Estimates, from a fitted model

For each compound: ML-estimated Debye temperature [K]; ML-estimated atomic volume [Å³]; ML-estimated bulk modulus [GPa]; ML-estimated melting temperature [kelvin]
LuGa2 | 280 19.67 82 1547
Mo4Pd2S8 | 280 17.16 91 1358
La3Ga4Pt3 (I-43d) | 210 21.6 98 1514
Ga2Ni | 340 14.82 117 1051
ErV2 | 210 18.75 89 1522
La3MoSb5 | 220 27.3 71 1707
Tl4Ag2PbI8 | 100 36.3 18.1 662
K2CoW2O8 | 290 15.18 57 1298
GdAgSn | 250 23.9 69 1571
Pr0.15Gd0.85 | 170 33.3 35.1 1380
Ba0.14K0.86SbO3 | 410 15.23 90 1564
DyCoGe2 | 300 17.43 117 1591
As2PdPt | 220 16.87 149 1064
ZnAsTe | 220 25.4 41.5 1049
LiCl0.9I0.1 | 350 18.55 31.1 817
LuCoGe | 330 16.71 125 1774
SbPTe3 | 160 30.0 33.5 718
SrMgAl | 300 28.6 35.4 973
Al0.5In0.5 | 200 21.5 54 584
NbFeSi2 | 570 13.34 196 1860
Cs0.25Ca0.75Cu3Ru4O12 | 500 10.38 224 1502
SrZn3Ru4O12 | 490 10.72 208 1516
CoPb2 | 180 20.8 76 802
BMo3 | 550 12.90 298 2480